Ba2Sr2Gd3SnO13 (P1, #1); ML-HSE06; n_max − n_min 0.15
La2H2ICl3 (P3m1); ML-HSE06; n_max − n_min 0.19
NiSrO2 (P1); ML-HSE06; n_max − n_min 0.27
K3Sc(BO3)2 (Pnnm, #58); ML-HSEsol, of the electrons alone, at long wavelengths; n_max − n_min 0.05